Predictions of a model fitted to DFT for known or invented materials (not first-principles results):

Calculations on Ga<sub>5</sub>Zn<sub>4</sub>Ir<sub>2</sub> (space group C2/m, monoclinic) with ML-DFT-r2SCAN yield an imaginary part of the interband dielectric function at 5 eV of 10.6. Calculations on AlNi<sub>2</sub>Ge (space group I-4m2, tetragonal) with ML-DFT-r2SCAN yield an imaginary part of the interband dielectric function at 5 eV of 11.6. With ML-DFT-r2SCAN, we obtain for ScZr<sub>2</sub>N (space group Cmcm, orthorhombic) an imaginary part of the interband dielectric function at 5 eV of 7.54. With ML-DFT-r2SCAN, we obtain for AlCuPd<sub>4</sub> (space group Cmmm, orthorhombic) an imaginary part of the interband dielectric function at 5 eV of 5.24. With ML-DFT-r2SCAN, we obtain for Ni<sub>3</sub>MnMg<sub>2</sub> (space group P6<sub>3</sub>/mmc, hexagonal) an imaginary part of the interband dielectric function at 5 eV of 5.68. With ML-r2SCAN+rVV10, we obtain for Y4ZnPd3 (space group Cmmm) an imaginary part of the interband dielectric function at 5 eV of 8.8. With ML-DFT-r2SCAN, we obtain for SrCa<sub>4</sub>GeAu<sub>6</sub> (space group R3m, rhombohedral) an imaginary part of the interband dielectric function at 5 eV of 5.15. Calculations on Be<sub>13</sub>Er (space group Fm-3c, cubic) with ML-DFT-r2SCAN yield an imaginary part of the interband dielectric function at 5 eV of 10.7.